Neural-network predictions for materials that may not exist (not simulated directly)

Zr₇Al₂Zn₂Ga (space group R-3m) by ML-r²SCAN+rVV10 -> shear modulus 57 GPa
Tl₃AlF₆ (space group Pna2₁), native Al interstitial by ML-HSE (remark: further charges may be stable) -> transition level above valence band (+1/0) 3.8 eV
amorphous Si₀.₃₆Sb₀.₃₉Se₀.₂₅ by ML-r²SCAN (remark: a learned potential made the glass) -> static dielectric constant 19
ordered CuGa₁.₅Al₀.₅ (space group P-4m2) by ML-r²SCAN -> energy of formation -0.1 eV/atom
HfTa₃C₄ (space group Pm-3m) by ML-GGA-PBEsol -> phonon-limited resistivity at 300 K 15 μΩ cm
Cd₃Sb₂ (space group P4₂/nmc), (1 0 1) surface plane by ML-r²SCAN+rVV10 -> surface energy 0.5 J/m2
Sr8AgPt4Au3O24 (space group Cmm2) by ML-HSE -> electronic permittivity 5.7
YAl₇N₈ (space group Cm), Fe incorporated on the Al sublattice by an ML model of the study of a defect (r²SCAN, against HSE06's band edges) (remark: further charges may be stable) -> defect's formation energy in mid-gap, under the growth that favours it 1.0 eV
BaCo₂(PO₄)₂ (space group R-3) by ML-r²SCAN, quasi-harmonic to first order -> mean linear thermal expansion at 300 K by r2SCAN 12 10⁻⁶/K
Hf2Pd4In3 (space group P-3m1) by ML-r²SCAN -> plasma frequency 3.4 eV
Tm₂Ge₄Ir₅Ru (space group P2/m) by ML-r²SCAN (remark: 4f levels left out) -> predicted band gap 0.0 eV
cubic SrN₂O₆(100)/monoclinic niobium pentoxide (100) stack by ML-r²SCAN+rVV10 with HSE06 band edges -> valence offset (film less substrate) -0.6 eV
aluminum arsenide (001) covered by Au₃In by ML-r²SCAN with HSE06 band edges (remark: this method failed a lab check) -> electron barrier 1.1 eV
Ra2HI2F (space group P4/nmm) by ML-r²SCAN -> energy of formation -2.3 eV/atom
Sr₄Bi₂ScInO₁₂ (space group P-1), at T = 300 K by ML-r²SCAN -> isotopically pure lattice thermal conductivity 3.0 W/(m K)
Zr5Zn (space group P4/mmm) by ML-r²SCAN -> bulk modulus 95 GPa
Zn₃O(SO₄)₂ (space group P2₁/m), Mo incorporated on the O sublattice by ML-HSE (remark: further charges may be stable) -> transition level above valence band (0/-1) 4.2 eV
ordered Sr₀.₁₂₅Ca₀.₈₇₅BO₃ (space group P2₁/c), O vacancy (V_O) diffusion, ion charge: -2, path: the easiest by ML-r²SCAN+U on a learned potential's paths -> migration barrier 1.0 eV
LuNbO₄ (space group I4₁/a), Lu vacancy, Δμ at the growth limit of lowest defect ΔH_f by ML-r²SCAN with HSE06 band edges (remark: further charges may be stable) -> formation energy with Fermi level in mid gap 1.7 eV
Sr₃AlHfTaO₉ (space group P3m1) by ML-r²SCAN -> bulk modulus 176 GPa
omega-Hf, dilute solid solution of manganese by ML-r²SCAN -> heat of solution from its element 0.5 eV
Li₇TaO₆ (space group R3), Au incorporated on the Li sublattice by ML-HSE (remark: further charges may be stable) -> transition level above valence band (+1/0) 2.0 eV
C₁₄H₁₈Br₄GeN₂ (space group C2/m) by ML-r²SCAN+rVV10 -> shear modulus 5 GPa
Hf₄Sb₂O₁₃ (space group Ima2) by ML-HSE -> predicted band gap 4.3 eV